Estimates, from a fitted model

For each compound: ML-estimated index of refraction; ML-estimated room-temperature thermal conductivity [W/(m K)]
NaRb3As2O6F2 is 1.5, 1.15
Na2Si6Mn2S15 is 2.1, 1.54
Rb2Zn2S3O12 (space group P2_13) is 1.6, 1.34
RbNiCl2.88H0.12 is 1.7, 1.06
NbH4S3N is 2.3, 1.73
Gd1.94Lu0.06O3 is 2.0, 4.72
GdFSeO4 (space group Pnma) is 1.7, 2.16
BaSnAs2 is 3.6, 1.67
Co3Al2(GeO4)3 is 1.9, 4.37
Nb0.69Ta0.31BO4 is 2.3, 12.0
K3H9S4O17 is 1.5, 1.09
Sn0.2Zr0.8Br2.87 is 1.9, 0.61
(ClH4)2AuF4 is 1.5, 1.09
KHgBr3 (space group Pnma) is 1.9, 0.348
Mg5Ni2.7Cu0.3O8 (space group R-3m) is 1.9, 9.7
Mg0.0476Be0.0084Hf0.056Al0.888N is 2.2, 10.7
Li6MgSe4O16 is 1.6, 2.11
NaCa2ScCl2F6 is 1.5, 2.12
Mn0.98Fe0.01Sn0.97Sc0.04Al1.8Ce0.2O6 is 1.9, 3.85
Rb4ICl3 is 1.5, 1.80
NdV3O9 is 2.1, 2.53
Na2BH4FO4 is 1.4, 1.52
ScH2PbO2F3 is 1.8, 1.16
KCa2TlCl4O13 is 1.6, 1.14
Rb2Ni2Cr3O12 (space group P213) is 1.9, 2.32
TiBi2Pb9O19 is 2.6, 0.96
Sn0.9Ga0.1S2 is 2.7, 2.42
AlClH4K2O4 (space group P4/nmm) is 1.5, 1.66
Pd3ICl5 is 2.4, 2.44
ZnGeO3 (zinc metagermanate) is 2.0, 7.2
AgCSeCl3 is 1.9, 0.467
TiCd2H4Se2O12 is 1.8, 1.41